TiTe₂(0001) on a rhombohedral GeTe(11-20) substrate; ML-r²SCAN+rVV10 with HSE06 band edges (remark: this method failed a lab check); n-type Schottky barrier height: 0.75 eV
P63/mmc Zr(0001) on I41/a SrZnF4(101); ML-r²SCAN+rVV10 with HSE06 band edges (remark: this method failed a lab check); n-type Schottky barrier height: 1.09 eV
ZrSiS(001) on a triclinic HfZrO₄(001) [baddeleyite (001)] substrate; ML-r²SCAN+rVV10 with HSE06 band edges (remark: this method failed a lab check); n-type Schottky barrier height: 1.62 eV
Fm-3m VH2(110) on Fm-3m MgO(100); ML-r²SCAN+rVV10 with HSE06 band edges (remark: this method failed a lab check); n-type Schottky barrier height: 2.83 eV
Fm-3m VN(100) on P21 HfZrO4(001) [ferroelectric hafnia (100)], fit 4; ML-r²SCAN+rVV10 with HSE06 band edges (remark: this method failed a lab check); n-type Schottky barrier height: 1.65 eV
CoSi₂(110) on a Mg₃Nb₆O₁₁(11-20) substrate; ML-r²SCAN+rVV10 with HSE06 band edges (remark: this method failed a lab check); n-type Schottky barrier height: 0.61 eV
MoSi₂(110) on a rhombohedral BaTiO₃(11-20) substrate; ML-r²SCAN+rVV10 with HSE06 band edges (remark: this method failed a lab check); n-type Schottky barrier height: 0.26 eV
Mo₅Si₃(110) on a BiGaO₃(001) substrate; ML-r²SCAN+rVV10 with HSE06 band edges (remark: this method failed a lab check); n-type Schottky barrier height: 0.67 eV
TiO(20-1) on an AlP(110) substrate; ML-r²SCAN+rVV10 with HSE06 band edges (remark: this method failed a lab check); n-type Schottky barrier height: 0.62 eV
TaAs(101) on a Rb₂PtS₂(011) substrate; ML-r²SCAN+rVV10 with HSE06 band edges (remark: this method failed a lab check); n-type Schottky barrier height: 0.92 eV
I4/m Nb5Se4(110) on P-3m1 CaZn2As2(0001); ML-r²SCAN+rVV10 with HSE06 band edges (remark: this method failed a lab check); n-type Schottky barrier height: 0.88 eV
Nb₃Au(110) on a cubic ZrO₂(111) substrate; ML-r²SCAN+rVV10 with HSE06 band edges (remark: this method failed a lab check); n-type Schottky barrier height: 0.95 eV
Fm-3m Al(110) on C2/m BiSe2(100); ML-r²SCAN+rVV10 with HSE06 band edges (remark: this method failed a lab check); n-type Schottky barrier height: 0.35 eV
ZrSi₂(010) on a NdN(100) substrate; ML-r²SCAN+rVV10 with HSE06 band edges (remark: this method failed a lab check; 4f levels left out); n-type Schottky barrier height: -0.40 eV
Mo₃Si(100) on a trigonal La₂O₃(0001) substrate; ML-r²SCAN+rVV10 with HSE06 band edges (remark: this method failed a lab check); n-type Schottky barrier height: 1.67 eV
Fm-3m Ag(111) on I4/mmm Ba2SnO4(001); ML-r²SCAN+rVV10 with HSE06 band edges (remark: this method failed a lab check); n-type Schottky barrier height: 1.95 eV